Machine-learning estimates, not calculations

Compound & Functional & Work of separation W_sep [J m⁻²] \\
\hline
Pnnm NiSb2(010) on Fm-3m Ir(111) & ML-r2SCAN+rVV10 & 2.5 \\